Surrogate-model predictions

Q: What does ML-r²SCAN+rVV10 give for TaS2(0001) covered by V6C5(0001)?
A: The separation work is 1.5 J/m².

Task: estimate the ML-r²SCAN+rVV10 result for CdCl2(0001) covered by AgScO2(0001).
Answer: separation work 0.5 J/m²

Q: What does ML-r²SCAN+rVV10 give for Pcca BiGaO3(100) on P63mc GaN(10-10)?
A: The separation work is 2.2 J/m².

Q: What does ML-r²SCAN+rVV10 give for GaAsO4(01-12) covered by Pb(100) (remark: this method failed a lab check: work of separation)?
A: The separation work is 0.7 J/m².

Q: What does ML-r²SCAN+rVV10 give for the interface between Ag(111) and MoB2(10−14) (rhombohedral MoB2 structure) (remark: this method has passed no lab check, and failed one on pairs that react)?
A: The ideal work of separation (W_sep) is 2.3 J/m².

Task: estimate the ML-r²SCAN+rVV10 result for Xe(111) covered by BaTiF6(11-20).
Answer: separation work 0.1 J/m²

Task: estimate the ML-r²SCAN+rVV10 result for CaI2(0001) covered by ZrMo2(111) (remark: this method failed a lab check: work of separation).
Answer: separation work 0.5 J/m²

Task: estimate the ML-r²SCAN+rVV10 result for Fm-3m Cu(111) on P4/nmm HfSiS(001).
Answer: separation work 1.1 J/m²

Task: estimate the ML-r²SCAN+rVV10 result for AlP(111)B covered by PbI2(0001).
Answer: separation work 0.2 J/m²

Task: estimate the ML-r²SCAN+rVV10 result for P4/mmm CoPt(001) on Pna21 MgSiN2(100) (remark: this method failed a lab check: work of separation).
Answer: separation work 2.7 J/m²

Task: estimate the ML-r²SCAN+rVV10 result for Pca21 ZrO2(110) on P-31m BaSb2O6(10-12).
Answer: separation work 2.2 J/m²

Q: What does ML-r²SCAN+rVV10 give for the interface between Co(0001) and TaN-ended TaN(0001) (ε-TaN structure) (remark: this method has passed no lab check, and failed one on pairs that react)?
A: The ideal work of separation (W_sep) is 2.7 J/m².

Task: estimate the ML-r²SCAN+rVV10 result for TiAl(001) covered by Fe3O4(100).
Answer: separation work 3.9 J/m²

Task: estimate the ML-r²SCAN+rVV10 result for GaSb(100) covered by WSi2(001) (remark: this method failed a lab check: work of separation).
Answer: separation work 1.8 J/m²

Q: What does ML-r²SCAN+rVV10 give for R-3m HgIn(01-12) on I-42d AgInS2(101) (remark: this method failed a lab check: work of separation)?
A: The separation work is 0.8 J/m².

Q: What does ML-r²SCAN+rVV10 give for AlSb(110) covered by NiAs(10-11) (remark: this method failed a lab check: work of separation)?
A: The separation work is 1.3 J/m².